# Neural-network predictions (not calculations)

We ran ML-r2SCAN meta-GGA on Ga<sub>4</sub>Si<sub>3</sub> (R-3m) and found that its ΔH<sub>f</sub> is 0.11 eV atom⁻¹.
When CaMg<sub>4</sub>Au<sub>5</sub> (P4/mmm) is calculated with ML-r2SCAN meta-GGA, the ΔH<sub>f</sub> is -0.64 eV atom⁻¹.
When CPN<sub>3</sub> (R-3c) is calculated with ML-r2SCAN+rVV10, the ΔH<sub>f</sub> is 0.06 eV atom⁻¹.
When PbInNpBr<sub>6</sub> (P-31c) is calculated with ML-r2SCAN+U, the ΔH<sub>f</sub> is -1.35 eV atom⁻¹.